Surrogate-model predictions

zinc-blende GaAs (F-43m), Be on Ga's site next to W on Ga's site / estimated hybrid DFT (HSE06) (remark: shallow levels aren't counted) / (+/2+) CTL above the VBM: 0.4 eV
alpha-Al2O3 (R-3c), Be on Al's site next to interstitial Al / surrogate hybrid DFT (HSE06) / complex binding energy (Fermi energy at the valence band edge, isolated defects minus complex): 0.59 eV
hexagonal gallium nitride, Li$_\text{i}$-Cl$_\text{N}$ associate / surrogate hybrid DFT (HSE06) / complex binding energy (Cl$_\text{N}$ (q = 0) + Li$_\text{i}$ (q = +1) → (Cl$_\text{N}$–Li$_\text{i}$) (q = +1), isolated defects minus complex): 0.22 eV
α-quartz germanium dioxide (P3$_1$21, No. 152), N$_\text{O}$-In$_\text{Ge}$ associate / surrogate hybrid DFT (HSE06) / complex binding energy (Fermi energy at the conduction band edge, isolated defects minus complex): -1.2 eV
alpha-quartz silica (P3$_2$21, No. 154), Li$_\text{i}$-K$_\text{i}$ associate / ML-hybrid DFT (HSE06) / complex binding energy (K$_\text{i}$ (q = +1) + Li$_\text{i}$ (q = +1) → (K$_\text{i}$–Li$_\text{i}$) (q = +2), isolated defects minus complex): -1.02 eV
cubic indium oxide, Ti$_\text{In}$-Br$_\text{O}$ associate / estimated hybrid DFT (HSE06) / complex binding energy (Br$_\text{O}$ (q = +1) + Ti$_\text{In}$ (q = +1) → (Br$_\text{O}$–Ti$_\text{In}$) (q = +2), isolated defects minus complex): -0.3 eV
wurtzite zinc oxide, Li$_\text{Zn}$-C$_\text{O}$ associate / estimated hybrid DFT (HSE06) / complex binding energy (C$_\text{O}$ (q = +4) + Li$_\text{Zn}$ (q = -1) → (C$_\text{O}$–Li$_\text{Zn}$) (q = +3), isolated defects minus complex): 3.07 eV
IGZO (P2/m, No. 10), Y$_\text{Ga}$-N$_\text{O}$ associate, ordered alloy / ML-hybrid DFT (HSE06) / complex binding energy (N$_\text{O}$ (q = +4) + Y$_\text{Ga}$ (q = 0) → (N$_\text{O}$–Y$_\text{Ga}$) (q = +4), isolated defects minus complex): -0.24 eV
ZnSe (F-43m), C migration by the interstitial mechanism, zinc-blende, charge 0 / ML-predicted DFT (r2SCAN) / migration barrier: 1.06 eV
4H-silicon carbide, complex of Li at an interstitial site and a vanadium-on-Si substitution / ML-hybrid DFT (HSE06) / complex binding energy (neutral defects, isolated defects minus complex): 2.3 eV
baddeleyite (zirconia), V$_\text{Zr}$-As$_\text{O}$ associate / estimated hybrid DFT (HSE06) / complex binding energy (Fermi energy at the conduction band edge, isolated defects minus complex): 0.28 eV
zircon-type ZrSiO$_4$ (I4$_1$/amd, No. 141), S interstitial migration, q = -2 / ML-predicted DFT (r2SCAN) / migration barrier: 0.39 eV
beta-gallium oxide, K$_\text{i}$-Nb$_\text{Ga}$ associate / ML-hybrid DFT (HSE06) (remark: shallow levels aren't counted) / (2+/3+) CTL below the CBM: 1.72 eV
o-hafnium oxide (Pca2$_1$, No. 29), S$_\text{O}$-Lu$_\text{Hf}$ associate / ML-predicted hybrid DFT (HSE06) / complex binding energy (Lu$_\text{Hf}$ (q = -1) + S$_\text{O}$ (q = +6) → (Lu$_\text{Hf}$–S$_\text{O}$) (q = +5), isolated defects minus complex): 1.39 eV
HfZrO4 (Pc), S on O's site next to interstitial H, an ordered alloy / surrogate hybrid DFT (HSE06) / complex binding energy (Fermi energy at mid-gap, isolated defects minus complex): 0.28 eV
zincblende gallium phosphide (F-43m, No. 216), Sr$_\text{Ga}$-O$_\text{P}$ associate / estimated hybrid DFT (HSE06) / complex binding energy (O$_\text{P}$ (q = -1) + Sr$_\text{Ga}$ (q = -1) → (O$_\text{P}$–Sr$_\text{Ga}$) (q = -2), isolated defects minus complex): 1 eV